crystal, symmetry, theory, remark, result
rhombohedral Al2O3(0001) covered by tetragonal SrMoO4(001), -, ML-r2SCAN+rVV10, this method failed a lab check, ideal work of separation 1.27 J/m²
Pd3MnGe2, Pmc2_1, ML-r2SCAN, -, rigidity modulus 38.7 GPa